# Values estimated by a neural network for possibly hypothetical materials (not calculations)

| Compound | Space group | Theory | Predicted energy difference ΔE (absorption onset minus band gap) [eV] |
|---|---|---|---|
| Rb2Se2 | Immm | ML-r²SCAN+rVV10 shifted to the HSE06 gap | 0.80 |